Machine-learning estimates (not calculations):

## BaLi2F7 (#65)
ML-DFT-r2SCAN results
formation energy per atom: -2.59 eV per atom